Surrogate-model predictions

compound & space group & system & method & remark & (-1/-2) double acceptor level above the valence band [eV] \\
\hline
zinc-blende SiGe & F-43m & Sn on Ge's site next to a vacancy of Si, an ordered alloy & surrogate DFT-HSE06 & shallow levels aren't counted & 0.81 \\